These calculated values have been blurred a little, so none is exact

When a Mg_Si-S_O pair in low quartz (SiO2) is calculated with approximate HSE06 hybrid DFT (remark: Mg_Si–S_O(+3) has rearranged away from the named sites; Mg_Si–S_O(+3) may not be converged; the host may rearrange around Mg_Si–S_O(+3); the host may rearrange around Mg_Si(+1); a lower state of Mg_Si(+1) may be missing; S_O(+2) may not be converged; the host may rearrange around S_O(+2)), the complex binding energy (energy released on pairing) for EF at the VBM is 7.28 eV.

When migration of the Co interstitial in 4H-SiC [P63mc, hexagonal] (neutral, unpaired electrons: 1) is calculated with approximate r2SCAN meta-GGA, the 2D migration barrier in the (0 0 1) plane is 1.62 eV.